Estimates, from a fitted model

For each compound: ML-estimated bulk modulus [GPa]; ML-estimated volume per atom [Å³ per atom]; ML-estimated melting temperature [kelvin]; ML-estimated Young modulus [GPa]; ML-estimated highest Raman-active frequency [cm^-1]
Fe2MnO5 (#70) 175 10.57 1700 199 720
K3GeO 22.4 28.0 920 29.5 410
GaKSi2O6 75 12.82 1600 120 1100
SrAs 45.8 30.7 1600 61 230
KNi2 65 17.89 1000 66 270
MnYS3 70 20.2 1500 83 350
K0.75Cs2.25N 13.2 38.0 570 12.5 310
Ta2Er3N5S2 (#139) 160 14.74 2200 221 710
TiBrSe 23.3 24.4 1300 42.5 320
CsAgSe 21.5 32.6 1000 27.0 160
Gd2Ce2Se7 (#227) 72 25.7 1800 81 210
Cr10CaO15 216 9.88 2300 263 700
CsVSn2Se6 20.3 29.7 1100 28.9 300
AlY2SrH11 56 10.03 1100 101 1600
Mn8TaZr3 150 14.70 1800 198 310
Co3La4O8 123 13.91 1800 148 540
Ba0.92Pb0.08CO3 52 14.90 1300 59 1500
Mg2.99La0.01Sb1.89Bi0.11 (#164) 39.6 26.5 1200 39.6 250
Co22.96Fe0.04B6 230 9.84 1500 238 560
Al2Si0.935H0.25O4.408F1.75 161 9.39 1600 265 1300
Fe0.53Mn0.47 131 12.05 1600 202 280
La5Ti4.9Zr0.1O17.05 145 12.50 2000 195 790
VYPd 105 19.05 1400 87 240
In2Co5Rh2F27 24.5 12.93 820 50 630